According to ML-r2SCAN+rVV10, AsOCl (C2) has a distance to the next conduction band of 0.55 eV.

According to ML-r2SCAN+SOC, C14H26N2O10 (P1) has a valence spin splitting of 0.01 meV.

At the ML-hybrid DFT (HSE06) level, rhombohedral Na5Li3Cl8 (R-3m, #166) shows an estimated least direct gap of 6.92 eV.

According to ML-r2SCAN+U, rhombohedral Ge4MnO5 (R3m, #160) has a largest atomic moment of 4.2 μB.